Properties predicted by machine learning (not simulated directly):

Q: What does ML-r²SCAN+D3 give for a-As0.29Se0.06S0.65 (remark: a learned potential made the glass)?
A: The E_form is 0.0 eV per atom.

Q: What does ML-r2SCAN meta-GGA give for amorphous silicon strontium oxynitride (Sr/(Si+Sr) = 0.47, N/(N+O) = 0.06) (remark: a learned potential made the glass)?
A: The E_form is -3.0 eV per atom.

Q: What does ML-r2SCAN meta-GGA give for amorphous Si94Al6 oxynitride with 24% N (remark: a learned potential made the glass)?
A: The E_form is -2.4 eV per atom.

Q: What does ML-r²SCAN+D3 give for amorphous Si21Sb24Te51Se4 (remark: a learned potential made the glass)?
A: The E_form is 0.0 eV per atom.

Q: What does ML-r2SCAN meta-GGA give for a-Ta0.48Si0.28Y0.24O2.12 (remark: a learned potential made the glass)?
A: The E_form is -3.1 eV per atom.

Q: What does ML-r²SCAN+D3 give for a-Si0.11Te0.7Se0.19 (remark: a learned potential made the glass)?
A: The E_form is 0.0 eV per atom.

Task: estimate the ML-r²SCAN+D3 result for amorphous Sb10Se90 (remark: a learned potential made the glass).
Answer: E_form 0.1 eV per atom

Q: What does ML-r2SCAN meta-GGA give for amorphous Mg53Si38Al5Sr4 oxide (remark: a learned potential made the glass)?
A: The E_form is -3.0 eV per atom.

Q: What does ML-r2SCAN meta-GGA give for a-Ge0.59La0.24Y0.17O1.79 (remark: a learned potential made the glass)?
A: The E_form is -2.7 eV per atom.

Q: What does ML-r2SCAN meta-GGA give for amorphous Ta54Ti46 oxide (remark: a learned potential made the glass)?
A: The E_form is -2.7 eV per atom.

Task: estimate the ML-r²SCAN+D3 result for amorphous As17Ga13S70 (remark: a learned potential made the glass).
Answer: E_form -0.2 eV per atom

Task: estimate the ML-r²SCAN+D3 result for a-Ge0.3As0.14Sb0.13Te0.13Se0.3 (remark: a learned potential made the glass).
Answer: E_form 0.0 eV per atom

Task: estimate the ML-r2SCAN meta-GGA result for a-Si0.47La0.27Mg0.26O1.6 (remark: a learned potential made the glass).
Answer: E_form -3.2 eV per atom

Q: What does ML-r²SCAN+D3 give for a-As0.37Sb0.09S0.54 (remark: a learned potential made the glass)?
A: The E_form is -0.1 eV per atom.

Q: What does ML-r2SCAN meta-GGA give for amorphous silicon lanthanum aluminum oxynitride (La/(Si+La+Al) = 0.18, Al/(Si+La+Al) = 0.05, N/(N+O) = 0.31) (remark: a learned potential made the glass)?
A: The E_form is -2.4 eV per atom.

Q: What does ML-r2SCAN meta-GGA give for amorphous Si62La29Y9 oxide (remark: a learned potential made the glass)?
A: The E_form is -3.3 eV per atom.

Q: What does ML-r2SCAN meta-GGA give for amorphous Al57La19Mg16Sb8 oxide (remark: a learned potential made the glass)?
A: The E_form is -3.1 eV per atom.

Task: estimate the ML-r2SCAN meta-GGA result for amorphous Al74Th19Ti7 oxynitride with 33% N (remark: a learned potential made the glass).
Answer: E_form -2.5 eV per atom

Task: estimate the ML-r2SCAN meta-GGA result for a-Si0.64Mg0.36O1.64 (remark: a learned potential made the glass).
Answer: E_form -2.9 eV per atom

Q: What does ML-r2SCAN meta-GGA give for amorphous La49Mg31Si20 oxide (remark: a learned potential made the glass)?
A: The E_form is -3.3 eV per atom.

Task: estimate the ML-r²SCAN+D3 result for amorphous As39Se23Ge8S30 (remark: a learned potential made the glass).
Answer: E_form -0.1 eV per atom

Q: What does ML-r2SCAN meta-GGA give for a-Al0.29Si0.28Ti0.26Mg0.17O1.69 (remark: a learned potential made the glass)?
A: The E_form is -3.0 eV per atom.

Q: What does ML-r2SCAN meta-GGA give for a-Ti0.62Si0.24Y0.14O1.93 (remark: a learned potential made the glass)?
A: The E_form is -3.0 eV per atom.

Task: estimate the ML-r2SCAN meta-GGA result for a-Si0.5Ta0.27Sc0.15Ti0.08O2.06 (remark: a learned potential made the glass).
Answer: E_form -3.0 eV per atom